Calculated results with some random noise added

Formula & Symmetry & Case & Method & Remark & Result \\
\hline
cubic Y2O3 & Ia-3 & F on O's site next to interstitial O & approximate HSE & the host may rearrange around F_O–O_i(+2) & complex binding energy for F$_{\mathrm{O}}$[+1] + O$_{\mathrm{i}}$[+1] ⇌ (F$_{\mathrm{O}}$–O$_{\mathrm{i}}$)[+2] (positive if bound) 0.15 eV \\
alpha-quartz SiO$_2$ & - & F$_{\mathrm{O}}$–H$_{\mathrm{i}}$ complex & approximate HSE & - & complex binding energy for E$_F$ at midgap (positive if bound) 0.67 eV \\
ordered Hf$_{0.5}$Zr$_{0.5}$O$_2$ & No. 7 & La$_{\mathrm{Zr}}$–Sr$_{\mathrm{Hf}}$ complex, ordered mixed crystal & approximate HSE & the host may rearrange around La_Zr–Sr_Hf(+2); the host may rearrange around Sr_Hf(+2) & complex binding energy for La$_{\mathrm{Zr}}$[0] + Sr$_{\mathrm{Hf}}$[+2] ⇌ (La$_{\mathrm{Zr}}$–Sr$_{\mathrm{Hf}}$)[+2] (positive if bound) 0.55 eV \\
beta-Si$_3$N$_4$ & - & C$_{\mathrm{N}}$–O$_{\mathrm{i}}$ complex & approximate HSE & - & (0/-1) charge transition level above the VBM 1.23 eV \\
tetragonal rutile SnO$_2$ & - & Nb$_{\mathrm{Sn}}$–Zn$_{\mathrm{Sn}}$ complex & approximate HSE & - & complex binding energy for Nb$_{\mathrm{Sn}}$[+1] + Zn$_{\mathrm{Sn}}$[0] ⇌ (Nb$_{\mathrm{Sn}}$–Zn$_{\mathrm{Sn}}$)[+1] (positive if bound) 0.63 eV \\
h-BN & P63/mmc & N on B's site next to O on N's site & approximate HSE & - & complex binding energy for neutral defects (positive if bound) 3.83 eV \\
Y$_3$Al$_5$O$_{12}$ & No. 230 & Ti$_{\mathrm{i}}$ diffusion, garnet, doubly positive, unpaired electrons: 2 & approximate HSE & - & migration barrier for 3D percolation 1.2 eV \\
Cu$_2$O & No. 224 & Br$_{\mathrm{i}}$ diffusion, cuprite, singly positive & approximate r²SCAN & The lowest form's or the saddle's largest moves, in the smaller cell and then in HSE06, add up to over 0.8 Å, so HSE06's value is less sure; At the lowest form the closed shell isn't the lowest electronic state; In r2SCAN, at the lowest form, the triplet lies only +0.01 eV from the closed shell before it relaxes, and no path was calculated in it & migration barrier for 3D percolation 0.34 eV \\
ZnO & - & Zr$_{\mathrm{i}}$ diffusion, net charge +4 & approximate HSE & In r2SCAN another form that isn't compact lies up to 0.4 eV below the one that the barrier counts from & migration energy in the (0 0 1) plane 1.6 eV \\
monoclinic HfO$_2$ & - & W$_{\mathrm{Hf}}$–V$_{\mathrm{O}}$ complex & approximate HSE & - & (-1/-2) charge transition level above the VBM 4.84 eV \\
rhombohedral LaAlO3 & R-3c & N on O's site next to interstitial H & approximate HSE & - & (+5/+4) charge transition level above the VBM 0.31 eV \\
bixbyite In$_2$O$_3$ & - & N$_{\mathrm{O}}$–Zr$_{\mathrm{In}}$ complex & approximate HSE & - & complex binding energy for N$_{\mathrm{O}}$[+1] + Zr$_{\mathrm{In}}$[+1] ⇌ (N$_{\mathrm{O}}$–Zr$_{\mathrm{In}}$)[+2] (positive if bound) -0.45 eV \\
AlN & - & Si$_{\mathrm{Al}}$–Zr$_{\mathrm{Al}}$ complex & approximate HSE & - & complex binding energy for E$_F$ at midgap (positive if bound) -0.33 eV \\
monoclinic ZrO2 & P21/c & N on O's site next to interstitial H & approximate HSE & N_O–H_i(+5) may not be converged & (+5/+2) charge transition level below the CBM 3.94 eV \\
C & Fd-3m & Ge on C's site next to O on C's site & approximate HSE & - & (+1/0) charge transition level above the VBM 1.64 eV \\
GaN & - & Fe$_{\mathrm{Ga}}$–V$_{\mathrm{Ga}}$ complex & approximate HSE & - & (0/-1) charge transition level above the VBM 1.05 eV \\
β-Ga2O3 & C2/m & In on Ga's site next to Ti on Ga's site & approximate HSE & - & (+1/0) charge transition level above the VBM 3.56 eV \\
SnO & No. 129 & migration of the F$_{\mathrm{O}}$–V$_{\mathrm{O}}$ pair, tetragonal, singly positive & approximate r²SCAN & - & migration energy in the (0 0 1) plane 1.44 eV \\
wurtzite BeO & P63mc & O vacancy & approximate HSE & - & (+2/+1) charge transition level above the VBM 4 eV \\
GaAs & - & Co$_{\mathrm{i}}$ diffusion, singly positive, unpaired electrons: 2 & approximate r²SCAN & The search reached its limit of time before it had tried every likely hop, so a lower path is likelier than usual & migration barrier for 3D percolation 0.24 eV \\
CdTe & - & As$_{\mathrm{Te}}$–P$_{\mathrm{Te}}$ complex & approximate HSE & a lower state of As_Te–P_Te(+1) may be missing & (+1/-2) charge transition level above the VBM 0.83 eV \\
TiO$_2$ & No. 136 & migration of the Y$_{\mathrm{Ti}}$–V$_{\mathrm{Ti}}$ pair, rutile, net charge -5 & approximate HSE & The guest and the vacancy have formal charges of one sign, so they may repel, and be kept together only by the definition & E$_{mig}$ along [0 0 1] 1.5 eV \\
4H-SiC & - & P$_{\mathrm{C}}$–Si$_{\mathrm{C}}$ complex & approximate HSE & - & complex binding energy for P$_{\mathrm{C}}$[+1] + Si$_{\mathrm{C}}$[+1] ⇌ (P$_{\mathrm{C}}$–Si$_{\mathrm{C}}$)[+2] (positive if bound) -0.58 eV \\
sapphire (Al$_2$O$_3$) & - & point defect Li$_{\mathrm{Al}}$ & approximate HSE & - & (-1/-2) charge transition level below the CBM 6.81 eV \\
Si & Fd-3m & Au migration by the interstitial mechanism, diamond-cubic, charge +1 & approximate r²SCAN & - & migration barrier for 3D percolation 0.3 eV \\
hafnon (HfSiO$_4$) & - & F$_{\mathrm{O}}$–La$_{\mathrm{Hf}}$ complex & approximate HSE & - & complex binding energy for F$_{\mathrm{O}}$[+1] + La$_{\mathrm{Hf}}$[-1] ⇌ (F$_{\mathrm{O}}$–La$_{\mathrm{Hf}}$)[0] (positive if bound) 0.71 eV \\
Ag & - & migration of the Mg$_{\mathrm{Ag}}$–V$_{\mathrm{Ag}}$ pair & approximate r²SCAN & - & migration barrier for 3D percolation 0.35 eV \\
YF$_3$ & No. 62 & Zn$_{\mathrm{i}}$ diffusion, orthorhombic, net charge 0 & approximate r²SCAN & - & E$_{mig}$ along [0 1 0] 0.69 eV \\
AlAs & - & C$_{\mathrm{As}}$–V$_{\mathrm{Al}}$ complex & approximate HSE & C_As–v_Al(0) can rearrange into a lower defect; C_As–v_Al can rearrange into a lower defect; v_Al can rearrange into a lower defect & complex binding energy for neutral defects (positive if bound) 0.09 eV \\
InGaZnO$_4$ & No. 10 & point defect F$_{\mathrm{i}}$, ordered mixed crystal & approximate HSE & F_i(+1) can rearrange into a lower defect; F_i can rearrange into a lower defect & (+1/0) charge transition level below the CBM 2.26 eV \\
cubic BAs & No. 216 & C$_{\mathrm{As}}$–H$_{\mathrm{i}}$ complex & approximate HSE & - & complex binding energy for C$_{\mathrm{As}}$[-1] + H$_{\mathrm{i}}$[0] ⇌ (C$_{\mathrm{As}}$–H$_{\mathrm{i}}$)[-1] (positive if bound) 1.11 eV \\
SrTiO$_3$ & No. 140 & Zn$_{\mathrm{i}}$ diffusion, tetragonal, doubly positive & approximate r²SCAN & - & migration barrier for 3D percolation 0.53 eV \\